ML estimates for materials that may not exist (not first-principles results).

orthorhombic YMg$_{2}$Cu$_{16}$Sn$_{5}$ (Fmmm)
functional: ML-r²SCAN
estimated E$_{g}$: 0.00 eV

Fm-3m RbCl(100) on C2/m As2Te3(100)
functional: ML-r2SCAN+rVV10
remark: this method failed a lab check
interface separation energy: 0.19 J m-2

tetragonal Fe$_{4}$GaCu$_{4}$ (P-4m2), (112) surface
functional: ML-RPBE
sulfur adsorption energy calculated with the RPBE functional: -1.72 eV

tetragonal SiZn$_{2}$Sb (P4/mmm)
functional: ML-r2SCAN+rVV10
heat of formation: 0.23 eV per atom

film of Pd (111) on rock salt-type TaC (001)
functional: ML-r2SCAN+rVV10
remark: this method failed a lab check
work of interfacial separation per unit area: 3.34 J m-2

amorphous Ge44Si12Se44
functional: an ML model of a learned potential
density: 4.29 g/cm3

tetragonal SrAcSe$_{2}$F (P4/nmm), at 300 kelvin
functional: ML-r2SCAN+rVV10
isotope-pure lattice thermal conductivity (LTC): 3.05 W m⁻¹ K⁻¹

BaTiO$_{3}$/Ba$_{0.5}$Sr$_{0.5}$Zr$_{0.25}$Hf$_{0.75}$O$_{3}$ heterojunction, strained to BaSnO$_{3}$ (001)
functional: an ML model of a dielectric-dependent hybrid+SOC
remark: this method failed a lab check
barrier height for electrons going from BaTiO$_{3}$ to Ba$_{0.5}$Sr$_{0.5}$Zr$_{0.25}$Hf$_{0.75}$O$_{3}$: 2.09 eV

Al$_{0.75}$Ga$_{0.25}$As$_{0.5625}$P$_{0.4375}$/In$_{0.125}$Al$_{0.875}$P$_{0.8125}$Sb$_{0.1875}$ heterojunction, strained to In$_{0.375}$Ga$_{0.625}$As (001)
functional: ML-HSE06+SOC
remark: this method failed a lab check
barrier height for holes going from Al$_{0.75}$Ga$_{0.25}$As$_{0.5625}$P$_{0.4375}$ to In$_{0.125}$Al$_{0.875}$P$_{0.8125}$Sb$_{0.1875}$: -0.08 eV

Hf$_{5}$Si$_{3}$ on top of α-Ga$_{2}$O$_{3}$ (0001)
functional: ML-r2SCAN with HSE06 band edges
remark: this method failed a lab check
electron injection barrier: 0.00 eV

orthorhombic LaAuZn (Pmma)
functional: ML-r²SCAN
bulk elastic modulus: 72 GPa

triclinic KNa$_{2}$Ce$_{2}$TlCl$_{12}$ (P-1)
functional: ML-HSE
estimated E$_{g}$: 2.15 eV

Al (I41/amd), dilute Fe solute
functional: ML-r²SCAN
solution energy referenced to the solute's elemental chemical potential: -0.40 eV

Fddd BaAu2P4(111) on R-3 La4Ti3O12(01-12)
functional: ML-r2SCAN+rVV10 with HSE06 band edges
barrier height for holes going from BaAu$_{2}$P$_{4}$ to La$_{4}$Ti$_{3}$O$_{12}$: 2.92 eV

monolayer WS$_{2}$/a-Zr$_{0.7}$Si$_{0.3}$O$_{2}$ interface
functional: ML-r2SCAN with hybrid band edges
remark: a learned potential made the glass; this method failed a lab check
barrier height for electrons going from WS$_{2}$ to Zr$_{0.7}$Si$_{0.3}$O$_{2}$: 1.56 eV

orthorhombic BaCuBiSe$_{3}$ (Cmcm)
functional: ML-r²SCAN
remark: without LO-TO splitting
top zone-centre optical mode: 174 cm⁻¹